Output of a DFT surrogate for real and hypothetical materials (not simulated directly):

According to ML-r²SCAN+rVV10, Ge2TeS3 in P2221 has a calculated density of 3.77 g/cm³.

According to ML-r2SCAN, MnAs4 in No. 12 has a calculated density of 5.63 g/cm³.

At the ML-HSE06 level, KMnSO4F in No. 1 shows a calculated density of 2.93 g/cm³.

According to ML-r2SCAN, TiPbSr2O6 in No. 225 has a calculated density of 6.48 g/cm³.

At the ML-r2SCAN level, Y2AuZn3Ga4 in P-4m2 shows a calculated density of 7.71 g/cm³.

According to ML-PBEsol, AlMn5Ti3 in No. 193 has a calculated density of 6.64 g/cm³.

At the ML-r2SCAN level, Mg3B4O in No. 160 shows a calculated density of 2.81 g/cm³.

According to ML-r²SCAN+rVV10, Pb2SrTeSe2 in No. 164 has a calculated density of 6.96 g/cm³.

At the ML-r2SCAN level, NiCo in No. 8 shows a calculated density of 9.2 g/cm³.

At the ML-r2SCAN level, CoPdSb4 in P2/m shows a calculated density of 8.23 g/cm³.

At the ML-r²SCAN+rVV10 level, Na3Li2H9C10O8 in No. 82 shows a calculated density of 1.68 g/cm³.

At the ML-r2SCAN level, Ga3V9C4 in No. 194 shows a calculated density of 6.34 g/cm³.

According to ML-r²SCAN+U, W7SnO24 in No. 2 has a calculated density of 6.89 g/cm³.

According to ML-r2SCAN, In3BN4 in No. 1 has a calculated density of 6.59 g/cm³.

According to ML-r2SCAN, HfGaPt2Ca in No. 129 has a calculated density of 11.3 g/cm³.

At the ML-r2SCAN level, Au4Rh6ZnLaSr2Ba7 in No. 115 shows a calculated density of 7.48 g/cm³.